# Machine-learning estimates for known or invented materials (not first-principles results)

In0.375Al0.625Sb/Al0.6875Ga0.3125Sb, (001) orientation, at the in-plane lattice constant of AlP0.0625Sb0.9375 by ML-HSE06+SOC (remark: this method failed a lab check) → conduction band step from the first layer to the second layer 0.03 eV
Al0.1875Ga0.8125N/In0.1875Ga0.8125N, (0001) orientation, at the in-plane lattice constant of AlN by ML-HSE06+SOC (remark: this method failed a lab check) → conduction band step from the first layer to the second layer -0.81 eV
InAs0.1875P0.8125/In0.625Al0.375As on GaAs(001) by ML-HSE06+SOC (remark: this method failed a lab check) → conduction band step from the first layer to the second layer 0.19 eV
In0.6875Al0.3125As0.8125P0.1875/GaAs0.625P0.375, (110) orientation, at the in-plane lattice constant of Ge by ML-HSE06+SOC (remark: this method failed a lab check) → conduction band step from the first layer to the second layer 0.24 eV
In0.25Al0.75N/Mg0.1875Zn0.8125O on ZnO(0001) by ML-HSE06+SOC (remark: this method failed a lab check) → conduction band step from the first layer to the second layer -0.25 eV
GaAs/Zn0.4375Mg0.5625Se, (001) orientation, at the in-plane lattice constant of GaAs by ML-HSE06+SOC (remark: this method failed a lab check) → conduction band step from the first layer to the second layer 0.24 eV
Ge/In0.4375Al0.5625As, (001) orientation, at the in-plane lattice constant of Si0.375Ge0.625 by ML-HSE06+SOC (remark: this method failed a lab check) → conduction band step from the first layer to the second layer 0.05 eV
Zn0.6875Cd0.3125S0.8125Te0.1875/GaSb, (001) orientation, at the in-plane lattice constant of GaSb by ML-HSE06+SOC (remark: this method failed a lab check) → conduction band step from the first layer to the second layer 0.39 eV